Approximate values from a learned model (not simulated directly):

Calculations on bilayer SnBi2S4 with ML-r2SCAN+rVV10 (remark: this method failed a lab check) yield a work of separation of 0.280 J/m². With ML-r2SCAN+rVV10, we obtain for bilayer HgAsSe3 (remark: this method failed a lab check) a work of separation of 0.293 J/m².